compound; symmetry; theory; hole effective mass [m_e]
monoclinic Tl2ThBr6; C2/c; ML-r2SCAN+rVV10; 1.84
trigonal CaTe(AsO4)2; P-3; ML-r2SCAN; 3.8
rhombohedral Sr3MnZn4Cl6F12; R32; ML-r2SCAN+U; 6.3
orthorhombic Li4Gd4In3CoO12; Pnma; ML-r2SCAN+U; 4.5